Estimates, from a fitted model

Table. ML-estimated heat of formation [eV/atom].
GaSn4: -0.05
CsZnCl3: -1.88
RbFeCo2Br4Cl3: -1.12
Zr2CrN3: -1.51
Yb5In3: -0.48
MoSr5O8: -2.93
NaH2PO3: -1.78
TmBr3 (thulium tribromide): -2.16